PdH/InAlAs₂(110) contact
functional: ML-r2SCAN with HSE06 band edges
remark: this method failed a lab check
electron barrier: 0.58 eV